# Predictions of a model fitted to DFT for materials that may not exist (not simulated directly)

| Crystal | Theory | Remark | Density ρ [g cm⁻³] |
|---|---|---|---|
| amorphous Ti20As9Te71 | ML-r2SCAN+rVV10 | a learned potential made the glass | 5.31 |
| a-W77Mo19La4 | ML-r2SCAN | a learned potential made the glass | 16.00 |
| melt-quenched amorphous (SiO2)0.57(ZrO2)0.22(ZnO)0.21 | ML-r2SCAN+rVV10 | a learned potential made the glass | 3.43 |
| melt-quenched amorphous (Y2O3)0.512(ZrO2)0.4(In2O3)0.088 | ML-r2SCAN+rVV10 | a learned potential made the glass | 5.38 |
| a-Co67Fe22B11 | ML-r2SCAN | a learned potential made the glass | 8.32 |
| amorphous Si41Al38Hf21 oxynitride with 46% N | ML-r2SCAN+rVV10 | a learned potential made the glass | 4.67 |
| a-Zr84Ni16 | ML-r2SCAN | a learned potential made the glass | 6.79 |
| amorphous Ti13Sb16Se71 | ML-r2SCAN+rVV10 | a learned potential made the glass | 4.70 |
| melt-quenched amorphous In10Ge20Sb50Te20 (at.%) | ML-r2SCAN+rVV10 | a learned potential made the glass | 6.01 |
| melt-quenched amorphous Mo69Ti14N17 | ML-r2SCAN | a learned potential made the glass | 8.75 |
| melt-quenched amorphous Si18As20Se62 | ML-r2SCAN+rVV10 | a learned potential made the glass | 3.74 |
| a-Zr73Mo27 | ML-r2SCAN | a learned potential made the glass | 7.27 |